KTaO3 (Cmcm); ML-r2SCAN shifted to the HSE06 gap; refractive index at 589 nm (along c) 2.10
C24H12 (coronene) (Pm); ML-r2SCAN shifted to the HSE06 gap; refractive index at 589 nm (along c) 2.08
YHBr2 (R3m); ML-r2SCAN+rVV10 shifted to the HSE06 gap; refractive index at 589 nm (along c) 2.10
ordered K0.4Li0.6Tc2AgO8 (P1); ML-r2SCAN shifted to the HSE06 gap; refractive index at 589 nm (along c) 2.20